Surrogate-model predictions for materials that may not exist:

| formula | space group | method | result |
|---|---|---|---|
| Pt₃Ti | No. 221 | ML-r2SCAN | mean linear thermal expansion at 300 K 9.3 ppm/K |
| Mn3In2Fe3B9 | I41md | ML-r2SCAN | mean linear thermal expansion at 300 K 9.6 ppm/K |
| Ga₃Zr₃N | No. 227 | ML-r2SCAN | mean linear thermal expansion at 300 K 10.2 ppm/K |
| beryllium aluminium oxide (BeAl₂O₄) | No. 148 | ML-r2SCAN, quasi-harmonic to first order | mean linear thermal expansion at 300 K by r2SCAN 1.5 10⁻⁶/K |
| Zr₂Sr₃O₇ | No. 22 | ML-r2SCAN, quasi-harmonic to first order | mean linear thermal expansion at 300 K by r2SCAN 8.8 10⁻⁶/K |
| Pt₆CaGe₃As | No. 146 | ML-r2SCAN, quasi-harmonic to first order | mean linear thermal expansion at 300 K by r2SCAN 11.4 10⁻⁶/K |
| NbFeO₂ | No. 119 | ML-r2SCAN, quasi-harmonic to first order | mean linear thermal expansion at 300 K by r2SCAN 4.6 10⁻⁶/K |
| CdP2 | P43212 | ML-r2SCAN, quasi-harmonic to first order | mean linear thermal expansion at 300 K by r2SCAN 6.5 10⁻⁶/K |